Machine-learning estimates for possibly hypothetical materials (not simulated directly)

Q: What does ML-r2SCAN+rVV10 shifted to the HSE06 gap give for Si11H12F3NO2 (P21)?
A: The α at 589 nm (direct transitions only) is 0.0 per μm.

Task: estimate the ML-r2SCAN+U shifted to the HSE06 gap result for Mn4O(SbO4)2 (P2_1/c, #14).
Answer: α at 589 nm (direct transitions only) 0.0 per μm

Task: estimate the ML-r2SCAN+U shifted to the HSE06 gap result for MnNi6Sb3O24 (R3, #146).
Answer: α at 589 nm (direct transitions only) 0.1 per μm

Task: estimate the ML-r2SCAN shifted to the HSE06 gap result for Ba6LaYRh2O12 (I4_1/amd, #141).
Answer: α at 589 nm (direct transitions only) 0.0 per μm

Task: estimate the ML-r2SCAN+rVV10 shifted to the HSE06 gap result for SrZnAgPI2 (R-3m, #166).
Answer: α at 589 nm (direct transitions only) 0.6 per μm

Q: What does ML-r2SCAN shifted to the HSE06 gap give for GdCuO3 (P4/mbm, #127)?
A: The α at 589 nm (direct transitions only) is 2.1 per μm.

Task: estimate the ML-r2SCAN shifted to the HSE06 gap result for B4SiO8 (P2_1, #4).
Answer: α at 589 nm (direct transitions only) 0.0 per μm

Q: What does ML-r2SCAN+rVV10 shifted to the HSE06 gap give for Fr2AgIrCl6 (Fm-3m, #225)?
A: The α at 589 nm (direct transitions only) is 0.0 per μm.

Task: estimate the ML-r2SCAN+rVV10 shifted to the HSE06 gap result for Tl4BaSe7 (Pmn2_1, #31).
Answer: α at 589 nm (direct transitions only) 19.1 per μm

Task: estimate the ML-r2SCAN shifted to the HSE06 gap result for SrPr2Sc2O7 (Cmc2_1, #36).
Answer: α at 589 nm (direct transitions only) 0.0 per μm

Task: estimate the ML-r2SCAN shifted to the HSE06 gap result for Ba2V6O17 (P21).
Answer: α at 589 nm (direct transitions only) 0.0 per μm

Task: estimate the ML-r2SCAN shifted to the HSE06 gap result for Ba2AlEuO5 (P2_1, #4).
Answer: α at 589 nm (direct transitions only) 0.0 per μm

Task: estimate the ML-r2SCAN+rVV10 shifted to the HSE06 gap result for CsNaCeCl6 (P-31c, #163).
Answer: α at 589 nm (direct transitions only) 0.0 per μm

Task: estimate the ML-r2SCAN shifted to the HSE06 gap result for HgWO3F2 (R-3).
Answer: α at 589 nm (direct transitions only) 0.0 per μm

Q: What does ML-r2SCAN+U shifted to the HSE06 gap give for FeRh2Ti3(PO4)6 (P1, #1)?
A: The α at 589 nm (direct transitions only) is 0.9 per μm.

Task: estimate the ML-r2SCAN+rVV10 shifted to the HSE06 gap result for N23H27IO4 (P1, #1).
Answer: α at 589 nm (direct transitions only) 0.0 per μm

Q: What does ML-r2SCAN shifted to the HSE06 gap give for YLu3Sc4Ge4O20 (C2/c, #15)?
A: The α at 589 nm (direct transitions only) is 0.0 per μm.

Q: What does ML-r2SCAN+U shifted to the HSE06 gap give for Y3CoU2O9 (Cm, #8)?
A: The α at 589 nm (direct transitions only) is 0.0 per μm.

Q: What does ML-r2SCAN+rVV10 shifted to the HSE06 gap give for SiVSe3 (P-1, #2)?
A: The α at 589 nm (direct transitions only) is 2.6 per μm.

Q: What does ML-r2SCAN shifted to the HSE06 gap give for Ca3UO6 (R-3, #148)?
A: The α at 589 nm (direct transitions only) is 0.0 per μm.

Task: estimate the ML-r2SCAN+U+rVV10 shifted to the HSE06 gap result for Li5TiAg2MoCl14 (Fm-3m).
Answer: α at 589 nm (direct transitions only) 0.5 per μm

Task: estimate the ML-r2SCAN shifted to the HSE06 gap result for Ca2C (Fm-3m).
Answer: α at 589 nm (direct transitions only) 8.4 per μm

Task: estimate the ML-r2SCAN+rVV10 shifted to the HSE06 gap result for K2Pr4N2Cl9 (P2_1/m, #11).
Answer: α at 589 nm (direct transitions only) 0.4 per μm

Q: What does ML-r2SCAN shifted to the HSE06 gap give for SnAl2Cr3Cl8 (I-4c2, #120)?
A: The α at 589 nm (direct transitions only) is 0.0 per μm.

Task: estimate the ML-r2SCAN shifted to the HSE06 gap with spin–orbit coupling result for TlI3 (P-31m, #162).
Answer: α at 589 nm (direct transitions only) 13.1 per μm

Q: What does ML-r2SCAN shifted to the HSE06 gap give for hexagonal Be3N2?
A: The α at 589 nm (direct transitions only) is 0.0 per μm.

Task: estimate the ML-r2SCAN+U shifted to the HSE06 gap result for KHfMnO4 (Imma, #74).
Answer: α at 589 nm (direct transitions only) 0.0 per μm

Q: What does ML-r2SCAN shifted to the HSE06 gap give for CrBi4P2O14 (P-42m)?
A: The α at 589 nm (direct transitions only) is 1.4 per μm.

Q: What does ML-r2SCAN shifted to the HSE06 gap give for SrBeO2 (Cm, #8)?
A: The α at 589 nm (direct transitions only) is 0.0 per μm.

Task: estimate the ML-r2SCAN+U shifted to the HSE06 gap result for Cr2As2Br7 (C2/m).
Answer: α at 589 nm (direct transitions only) 0.8 per μm

Q: What does ML-r2SCAN+rVV10 shifted to the HSE06 gap give for Li2PdBr4F2 (C2/m)?
A: The α at 589 nm (direct transitions only) is 11.8 per μm.

Task: estimate the ML-r2SCAN shifted to the HSE06 gap result for Er2SeS2 (Cm, #8).
Answer: α at 589 nm (direct transitions only) 0.0 per μm